Machine-learning estimates, not calculations

{"compound": "Fd3̄m YIr₂(111) on a Fd3̄m Si(100) substrate", "method": "ML-r2SCAN+rVV10", "remark": "this method failed a lab check: work of separation", "work of separation [J/m²]": 3.98}
{"compound": "Os(0001) coating on polar orthorhombic hafnia-type ZrO₂(210)", "method": "ML-r2SCAN+rVV10", "remark": "this method failed a lab check: a work of adhesion's change between two substrates", "work of separation [J/m²]": 1.93}
{"compound": "Fd3̄m ScNi₂(110) on a Pm3̄m SrTiO₃(110) substrate", "method": "ML-r2SCAN+rVV10", "remark": "this method failed a lab check: work of separation", "work of separation [J/m²]": 1.94}
{"compound": "Fd3̄m LaNi₂(111) on a Pm3̄m Ti₃AlN(111) substrate", "method": "ML-r2SCAN+rVV10", "work of separation [J/m²]": 2.6}
{"compound": "Pm-3m PdCu3(111) on F-43m CdSe(100)", "method": "ML-r2SCAN+rVV10", "remark": "this method failed a lab check: work of separation", "work of separation [J/m²]": 1.58}
{"compound": "Pm-3m BaMoO3(110) on Pm-3m KMgF3(100)", "method": "ML-r2SCAN+rVV10", "remark": "this method failed a lab check: work of separation", "work of separation [J/m²]": 0.99}
{"compound": "Pm3̄m TaIr₃(100) on a Pm3̄m NiAl(110) substrate", "method": "ML-r2SCAN+rVV10", "work of separation [J/m²]": 4.85}
{"compound": "Fd3̄m YRh₂(110) on a R3̄m B₆As(101̄1) substrate", "method": "ML-r2SCAN+rVV10", "remark": "this method failed a lab check: work of separation", "work of separation [J/m²]": 3.97}
{"compound": "Fd-3m LaRu2(111) on Pnma NdGaO3(110)", "method": "ML-r2SCAN+rVV10", "remark": "this method failed a lab check: work of separation", "work of separation [J/m²]": 2.22}
{"compound": "Pm3̄m ScPt₃(100) on an Im3̄m Mo(111) substrate", "method": "ML-r2SCAN+rVV10", "work of separation [J/m²]": 4.51}
{"compound": "Fm3̄m TiC(100) on a Pnnm OsSb₂(110) substrate", "method": "ML-r2SCAN+rVV10", "remark": "this method failed a lab check: work of separation", "work of separation [J/m²]": 1.09}
{"compound": "P6₂22 TaGe₂(101̄1) on an I4₁/a BaWO₄(112) substrate", "method": "ML-r2SCAN+rVV10", "remark": "this method failed a lab check: work of separation", "work of separation [J/m²]": 0.98}
{"compound": "I4/mmm Hf₃Te₂(001) on an I4/m Ti₅Te₄(110) substrate", "method": "ML-r2SCAN+rVV10", "work of separation [J/m²]": 0.37}
{"compound": "Im-3m Mo(100) on P6/mmm FeSn(20-21)", "method": "ML-r2SCAN+rVV10", "work of separation [J/m²]": 3.51}
{"compound": "P4/mmm CuAu(110) on a C2/c ZnSiO₃(100) substrate", "method": "ML-r2SCAN+rVV10", "remark": "this method failed a lab check: work of separation", "work of separation [J/m²]": 1.21}
{"compound": "Cmcm ZrSi(010) on a Pnma NaMgF₃(010) substrate", "method": "ML-r2SCAN+rVV10", "remark": "this method failed a lab check: work of separation", "work of separation [J/m²]": 0.66}
{"compound": "Pm-3m Ni3Si(111) on I4/mmm In(101)", "method": "ML-r2SCAN+rVV10", "work of separation [J/m²]": 2.33}
{"compound": "P4/mbm RbAlF4(001) on R-3m Ge4As2Te7(0001)", "method": "ML-r2SCAN+rVV10", "work of separation [J/m²]": 0.16}
{"compound": "C2/m Ni3Sn4(100) on P-6m2 WC(10-10)", "method": "ML-r2SCAN+rVV10", "work of separation [J/m²]": 3.28}
{"compound": "R3̄m MoB₂(011̄2) on a Fm3̄m YP(100) substrate", "method": "ML-r2SCAN+rVV10", "work of separation [J/m²]": 2.12}
{"compound": "P6₃/mmc Ti₂AlC(0001) on an I4/mcm Pt₃Ge(211) substrate", "method": "ML-r2SCAN+rVV10", "work of separation [J/m²]": 5.26}
{"compound": "Mo(110) on LiTaO3(11−20) (lithium niobate structure)", "method": "ML-r2SCAN+rVV10", "remark": "this method failed a lab check: a work of adhesion's change between two substrates", "work of separation [J/m²]": 2.1}
{"compound": "P6₃/mcm Zr₅Al₃C(101̄0) on a Pnma LaScO₃(100) substrate", "method": "ML-r2SCAN+rVV10", "remark": "this method failed a lab check: work of separation", "work of separation [J/m²]": 1.81}
{"compound": "P4/mmm MnPt(001) on a Pm3̄m Cu₃Au(110) substrate", "method": "ML-r2SCAN+rVV10", "work of separation [J/m²]": 3.12}
{"compound": "R3̄m RbLaS₂(0001) on a C2/m Ga₄GeO₈(001) substrate", "method": "ML-r2SCAN+rVV10", "work of separation [J/m²]": 0.37}
{"compound": "P63/mmc Sr(10-11) on R-3m RbHoSe2(10-11)", "method": "ML-r2SCAN+rVV10", "remark": "this method failed a lab check: work of separation", "work of separation [J/m²]": 0.9}
{"compound": "R3̄m MoB₂(011̄2) on a P4₂/mnm CrO₂(110) substrate", "method": "ML-r2SCAN+rVV10", "work of separation [J/m²]": 2.64}
{"compound": "P6/mmm YB2(11-20) on Pnma CaZrO3(100)", "method": "ML-r2SCAN+rVV10", "remark": "this method failed a lab check: work of separation", "work of separation [J/m²]": 2.26}
{"compound": "Fm3̄m Ir(100) on a Fm3̄m La(111) substrate", "method": "ML-r2SCAN+rVV10", "work of separation [J/m²]": 4.7}
{"compound": "P2₁/m Pt₆Si₅(001) on a P4/mmm TaRu(110) substrate", "method": "ML-r2SCAN+rVV10", "work of separation [J/m²]": 4.37}
{"compound": "I222 Ag₂BaSnSe₄(010) on a F4̄3m GaAs(111)B substrate", "method": "ML-r2SCAN+rVV10", "work of separation [J/m²]": 0.63}
{"compound": "Fm-3m YSb(100) on P4/mmm BaNb4O6(001)", "method": "ML-r2SCAN+rVV10", "work of separation [J/m²]": 1.37}